Approximate values from a learned model for materials that may not exist.

At the ML-r2SCAN+rVV10 level, LuCrFe2MoO9 [P21/m] shows a bulk modulus B of 175 GPa.

At the ML-r2SCAN+rVV10 with HSE06 band edges level, Tl(0001) on top of YF3(001) (β-YF3 type) shows an electron Schottky barrier of 3.84 eV.

According to ML-r2SCAN meta-GGA, the (001) surface of As2P [P1] has a specific surface energy of 0.09 J/m^2.

According to ML-r2SCAN meta-GGA, Zr4Ge2Bi [Cmce] has a bulk modulus B of 114 GPa.

At the ML-r2SCAN with HSE06 band edges level, Nb on Zr's site in La2Zr2O7 [Fd-3m] (remark: further charges may be stable) shows a (+/0) CTL above the VBM of 4.17 eV.

At the ML-r2SCAN meta-GGA level, the neutral O vacancy in Ba2HfOS3 [P2/c] (oxygen chemical potential at its upper limit) shows a ΔEf of 6.39 eV.

According to ML-HSE06 hybrid DFT, ZnSiHgSe4 [P2/m] has an estimated E_gap of 1.98 eV.

According to ML-r2SCAN with hybrid band edges, amorphous Sn0.8Ge0.2O1.2 on GaSb (remark: a learned potential made the glass; this method failed a lab check) has a conduction band offset ΔEc (positive if lower in GaSb) of 0.25 eV.